Estimates, from a fitted model

For each compound: ML-estimated band gap [electron-volts]; ML-estimated room-temperature thermal conductivity [W/mK]
monoclinic Hg2K2S3 (P2_1/c, monoclinic), 2.54 0.68
RhSO4F, 2.50 4.64
KNdO12V4, 2.63 2.38
Ga2MgTe4, 1.80 2.15
Ag2CdSiS4, 2.72 0.56
GaHS2, 3.92 5.9
Cl2Cu2O4Sr3, 1.45 3.05
BaNaAsSe0.6S3.4, 2.54 0.95
K3Tl4In3HgBr18, 2.96 0.299
ZnGa4As4O, 1.31 4.98
GeS2Sr2Te2, 1.49 0.87
Pb0.71Sn0.29Se, 0.08 1.35
K2GeSi3O9, 6.56 2.45
tetragonal GdKSe4 (P4/nbm, tetragonal), 1.62 1.13
Ti0.75Ge0.25O2, 3.16 4.51
Mg0.08Mn0.92As4, 0.52 3.22
InGeNaSe4, 2.33 1.08
monoclinic ClDy21Rb6Se34 (C2/m, monoclinic), 1.85 1.27
Hg3Te1.5O0.5Cl2, 2.36 0.307
Ba0.6Sr5.4S5Se, 3.83 3.29
Co2O3S2Y2, 1.62 3.11
BaEu2Zn0.8Sr0.2S5, 1.98 1.22
Sc2Eu3Bi6O15, 1.91 1.34
Na1.95Li1.05BiO4, 2.63 2.27
tetragonal Sr2IrO3.9Co0.1 (I4_1/acd, tetragonal), 0.40 2.03
Dy6CdSe5O23, 4.89 3.11
Bi2.4Sb3.6Br7, 0.96 0.472
OS, 3.51 4.33
AgGe2Rb2, 1.31 0.68
CoS4Sb2, 1.13 1.38
LiCl0.01Br0.99, 7.41 1.58
rhombohedral Al4As4SZn (R3m, rhombohedral), 2.22 12.4